* film of ScAl3(100) on CdTe(110): ML-r2SCAN+rVV10 with HSE06 band edges (remark: this method failed a lab check) n-SBH 0.11 eV
* P-6m2 WN(10-10) on Pnma BaH2(100): ML-r2SCAN+rVV10 with HSE06 band edges (remark: this method failed a lab check) n-SBH 1.90 eV
* film of Hf(10-10) on tetragonal BaTiO3(210): ML-r2SCAN+rVV10 with HSE06 band edges (remark: this method failed a lab check) n-SBH 0.01 eV
* film of HoHg(100) on Bi12SiO20(100): ML-r2SCAN+rVV10 with HSE06 band edges (remark: this method failed a lab check; 4f levels left out) n-SBH 0.63 eV
* film of Pd2Si(0001) on t-ZrO2(001), coincidence cell 3: ML-r2SCAN+rVV10 with HSE06 band edges (remark: this method failed a lab check) n-SBH 1.04 eV
* film of Pd(100) on SnF4(001): ML-r2SCAN+rVV10 with HSE06 band edges (remark: this method failed a lab check) n-SBH -0.03 eV
* film of TmTl(100) on Ca3BiN(110): ML-r2SCAN+rVV10 with HSE06 band edges (remark: this method failed a lab check; 4f levels left out) n-SBH 0.36 eV
* film of Co2B(101) on ZrOS(110): ML-r2SCAN+rVV10 with HSE06 band edges (remark: this method failed a lab check) n-SBH 1.11 eV